Q: What does ML-r2SCAN+rVV10 give for melt-quenched amorphous Si–Sb–S (24 at.% Si, 28 at.% Sb and 48 at.% S) (remark: a learned potential made the glass)?
A: The tensile modulus is 18.1 GPa.

Q: What does ML-r2SCAN+rVV10 give for melt-quenched amorphous GeYAlOx (Ge:Y:Al = 69:18:13) (remark: a learned potential made the glass)?
A: The tensile modulus is 78 GPa.